Estimated by a model fitted to DFT

Cu on Hf's site next to Mg on Hf's site in polar orthorhombic HfO2 was studied in ML-predicted HSE06, where its energy gain upon Cu_Hf(-1) + Mg_Hf(0) → Cu_Hf–Mg_Hf(-1) equals 1.5 eV.